Estimates from a network trained on simulations (not simulated directly):

[ML-r2SCAN+U] NaCuVO4 (Imma): magnetisation = 0.003 T
[ML-r2SCAN meta-GGA] Mg8Hg3PtS12 (P1): largest longitudinal e = 0.47 C/m²
[ML-r2SCAN meta-GGA] Zn2Sn2As3P (C2): distance to the next conduction band = 0.91 eV
[ML-r2SCAN+rVV10] ReBr3 (R-3m), 300 K: median lifetime (heat carriers) = 16.7 ps
[ML-r2SCAN shifted to the HSE06 gap] Cs3TcH8 (I-42m): refractive index at long wavelengths = 1.80
[ML-r2SCAN meta-GGA] YSr5Ag2 (Immm) (remark: probably metallic, and in good metals electrons carry most of the heat): minimum lattice thermal conductivity = 0.284 W/(m K)
[ML-r2SCAN+rVV10] AsOI3 (C2): longitudinal sound speed = 2.07 km/s
[ML-r2SCAN meta-GGA] BYIn (P4/nmm): bulk over shear modulus = 1.71